crystal & functional & interfacial dipole energy [eV] \\
\hline
orthorhombic lanthanum scandate (100) grown on cubic cadmium sulfide (110) & ML-r²SCAN+rVV10 & -0.83 \\
hexagonal rhenium(0001) grown on orthorhombic AgCd₂GaS₄(100) & ML-r²SCAN+rVV10 & 0.17 \\